Compound & Symmetry & Method & Result \\
\hline
ScZr2N3 & Immm & ML-r2SCAN, quasi-harmonic to first order & r2SCAN-calculated average linear thermal expansivity at room temperature 6.7 ppm/K \\
ThNbN3 & Pnma & ML-r2SCAN, quasi-harmonic to first order & r2SCAN-calculated average linear thermal expansivity at room temperature 10.5 ppm/K \\
Tb2Ir2Hg & Fm-3m & ML-r2SCAN, quasi-harmonic to first order & r2SCAN-calculated average linear thermal expansivity at room temperature 10.6 ppm/K \\
LaN2 & Fd-3m & ML-r2SCAN, quasi-harmonic to first order & r2SCAN-calculated average linear thermal expansivity at room temperature 12.0 ppm/K \\
Ca3MgSnTe5 & R3m & ML-r2SCAN & average linear thermal expansion coefficient at room temperature 16.2 ppm/K \\
lutetium oxychloride (LuOCl) & Cm & ML-r2SCAN & average linear thermal expansion coefficient at room temperature 11.5 ppm/K \\
Ta3Al4Ga6O21 & Pc & ML-r2SCAN, quasi-harmonic to first order & r2SCAN-calculated average linear thermal expansivity at room temperature 5.7 ppm/K \\
La4Y2Cr2Fe4C9 & P3 & ML-r2SCAN, quasi-harmonic to first order & r2SCAN-calculated average linear thermal expansivity at room temperature 7.2 ppm/K \\
Yb3Ti3Tc3C7 & Cmmm & ML-r2SCAN, quasi-harmonic to first order & r2SCAN-calculated average linear thermal expansivity at room temperature 6.3 ppm/K \\
CsRb2Al6Cu3Te12 & Pmn21 & ML-r2SCAN+rVV10 & average linear thermal expansion coefficient at room temperature 14.9 ppm/K \\
Ba2Cr4Sn2Se5S5 & P-43m & ML-r2SCAN, quasi-harmonic to first order & r2SCAN-calculated average linear thermal expansivity at room temperature 12.9 ppm/K \\
ZnMn4S5 & P1 & ML-r2SCAN, quasi-harmonic to first order & r2SCAN-calculated average linear thermal expansivity at room temperature 5.4 ppm/K \\
LiAgSc2Se4 & P2/m & ML-r2SCAN+rVV10, quasi-harmonic to first order & r2SCAN-calculated average linear thermal expansivity at room temperature 19.0 ppm/K \\
Sb5Se8 & C2/m & ML-r2SCAN & average linear thermal expansion coefficient at room temperature 17.0 ppm/K \\
Ba2Hf3SiN3 & P1 & ML-r2SCAN, quasi-harmonic to first order & r2SCAN-calculated average linear thermal expansivity at room temperature 7.5 ppm/K \\
AcHf4Tl2N4 & P-1 & ML-r2SCAN, quasi-harmonic to first order & r2SCAN-calculated average linear thermal expansivity at room temperature 8.3 ppm/K \\
Co3(BO3)2 & Pnnm & ML-r2SCAN+U & average linear thermal expansion coefficient at room temperature 9.0 ppm/K \\
V2CTe2 & P21/c & ML-r2SCAN, quasi-harmonic to first order & r2SCAN-calculated average linear thermal expansivity at room temperature 13.3 ppm/K \\
Tm2NiAs & P21/m & ML-r2SCAN, quasi-harmonic to first order & r2SCAN-calculated average linear thermal expansivity at room temperature 11.1 ppm/K \\
NbSbO4 & C2/c & ML-r2SCAN, quasi-harmonic to first order & r2SCAN-calculated average linear thermal expansivity at room temperature 11.2 ppm/K \\
HgSe & P63mc & ML-r2SCAN+rVV10 & average linear thermal expansion coefficient at room temperature 4.5 ppm/K \\
Y5Pd4Si6 & Immm & ML-r2SCAN & average linear thermal expansion coefficient at room temperature 10.4 ppm/K \\
Zr4Os2N & Fd-3m & ML-r2SCAN & average linear thermal expansion coefficient at room temperature 6.7 ppm/K \\
lithium orthoniobate (Li3NbO4) & I-42m & ML-r2SCAN, quasi-harmonic to first order & r2SCAN-calculated average linear thermal expansivity at room temperature 15.2 ppm/K \\